# Estimates from a network trained on simulations for materials that may not exist

Calculations on Ni2PdZn4 (space group I4/mmm) with ML-r2SCAN yield an ω_p of 5.5 eV.

With ML-r2SCAN, we obtain for SrNiAuGa2 (space group P4/nmm) an ω_p of 4.7 eV.

With ML-r2SCAN, we obtain for SmTiGe (space group Pnma) an unscreened plasma frequency ω_p from the r²SCAN functional of 1.7 eV.

Calculations on Cu6Be2Si3 (space group Ibam) with ML-r2SCAN yield an ω_p of 4.5 eV.

Calculations on SrCaCo6Si14 (space group R-3m) with ML-r2SCAN yield an ω_p of 3.1 eV.

Calculations on Zr2Fe17 (space group P6_3/mmc) with ML-r2SCAN yield an ω_p of 3.1 eV.

Calculations on Mg2Ti2Ir3 (space group R-3m) with ML-r2SCAN yield an ω_p of 3.7 eV.

With ML-r2SCAN+rVV10, we obtain for BeSnP (space group P-6m2) an ω_p of 5.8 eV.

Calculations on EuTaSe3 (space group I-4m2) with ML-r2SCAN+rVV10 yield an ω_p of 1.6 eV.

With ML-r2SCAN, we obtain for MoMnCo2 (space group P4/mmm) an ω_p of 4.7 eV.

Calculations on BaEu2NiO5 (space group Immm) with ML-r2SCAN+U yield an ω_p of 0.7 eV.

Calculations on NaY2Si6 (space group P-3m1) with ML-r2SCAN yield an ω_p of 4.0 eV.